## 1L BiOBr supported on Ti(10-11)
ML-r2SCAN+rVV10 results
W_ad (unrelaxed): 2.18 J m⁻²

## 1L HfSe2 supported on Cu3Au(111)
ML-r2SCAN+rVV10 results
W_ad (unrelaxed): 0.75 J m⁻²

## 1L MoSSe (Se side down) supported on VN(100)
ML-r2SCAN+rVV10 results
W_ad (unrelaxed): 0.57 J m⁻²

## monolayer α-In2Se3 (octahedral In down) on Re(10-10)
ML-r2SCAN+rVV10 results
W_ad (unrelaxed): 4.57 J m⁻²

## 1L ZrS3 supported on Pd(111)
ML-r2SCAN+rVV10 results
W_ad (unrelaxed): 1.81 J m⁻²

## 1L WS2 supported on Ti3C2Cl2
ML-r2SCAN+rVV10 results
W_ad (unrelaxed): 0.29 J m⁻²

## 1L SnSe supported on ZrSiSe
ML-r2SCAN+rVV10 results
W_ad (unrelaxed): 0.38 J m⁻²

## 1L InSe supported on CoSi2(111)
ML-r2SCAN+rVV10 results
W_ad (unrelaxed): 0.32 J m⁻²

## 1L HfSe2 supported on Cd(10-10)
ML-r2SCAN+rVV10 results
W_ad (unrelaxed): 0.43 J m⁻²

## monolayer MoTe2 on Ti2CCl2
ML-r2SCAN+rVV10 results
W_ad (unrelaxed): 0.27 J m⁻²

## 1L MoSi2N4 supported on Pd(111)
ML-r2SCAN+rVV10 results
W_ad (unrelaxed): 0.61 J m⁻²

## monolayer WSe2 on Ru(10-10)
ML-r2SCAN+rVV10 results
W_ad (unrelaxed): 1.32 J m⁻²

## monolayer phosphorene on PtTe2
ML-r2SCAN+rVV10 results
W_ad (unrelaxed): 0.33 J m⁻²

## monolayer WS2 on ZrSiS
ML-r2SCAN+rVV10 results
W_ad (unrelaxed): 0.30 J m⁻²

## 1L MoSi2N4 supported on Ag(100)
ML-r2SCAN+rVV10 results
W_ad (unrelaxed): 0.43 J m⁻²

## monolayer MoSe2 on ZrSiS
ML-r2SCAN+rVV10 results
W_ad (unrelaxed): 0.30 J m⁻²

## 1L MoSe2 supported on Nb2CS2
ML-r2SCAN+rVV10 results
W_ad (unrelaxed): 0.37 J m⁻²

## 1L PtS2 supported on Au(100)
ML-r2SCAN+rVV10 results
W_ad (unrelaxed): 0.85 J m⁻²

## 1L PdSe2 supported on Pd(111)
ML-r2SCAN+rVV10 results
W_ad (unrelaxed): 1.81 J m⁻²

## 1L GaSe supported on Nb2CS2
ML-r2SCAN+rVV10 results
W_ad (unrelaxed): 0.28 J m⁻²

## 1L WSSe (S side down) supported on HfSiS
ML-r2SCAN+rVV10 results
W_ad (unrelaxed): 0.29 J m⁻²

## 1L MoTe2 supported on VSe2
ML-r2SCAN+rVV10 results
W_ad (unrelaxed): 0.34 J m⁻²

## 1L BiOBr supported on VS2
ML-r2SCAN+rVV10 results
W_ad (unrelaxed): 0.25 J m⁻²

## 1L ZrSe3 supported on TaN(100)
ML-r2SCAN+rVV10 results
W_ad (unrelaxed): 3.01 J m⁻²

## 1L α-In2Se3 (octahedral In down) supported on TiS2
ML-r2SCAN+rVV10 results
W_ad (unrelaxed): 0.25 J m⁻²

## 1L Bi2Se3 supported on NbC(100)
ML-r2SCAN+rVV10 results
W_ad (unrelaxed): 0.66 J m⁻²

## monolayer BiOI on graphite
ML-r2SCAN+rVV10 results
W_ad (unrelaxed): 0.26 J m⁻²

## 1L GeS supported on TiN(110)
ML-r2SCAN+rVV10 results
W_ad (unrelaxed): 3.38 J m⁻²

## 1L MoTe2 supported on ZrSiSe
ML-r2SCAN+rVV10 results
W_ad (unrelaxed): 0.31 J m⁻²

## 1L PtTe2 supported on V(110)
ML-r2SCAN+rVV10 results
W_ad (unrelaxed): 2.19 J m⁻²

## 1L α-In2Se3 (octahedral In down) supported on RhTe2
ML-r2SCAN+rVV10 results
W_ad (unrelaxed): 0.33 J m⁻²

## 1L WSi2N4 supported on NiAl(110)
ML-r2SCAN+rVV10 results
W_ad (unrelaxed): 0.34 J m⁻²